GeSb2S4 (space group Pbam) | ML-r²SCAN+rVV10 (remark: without LO-TO splitting) | highest zone-center phonon: 329 cm⁻¹
Ba(IO3)2 (space group C2/c) | ML-r2SCAN (remark: without LO-TO splitting) | highest zone-center phonon: 810 cm⁻¹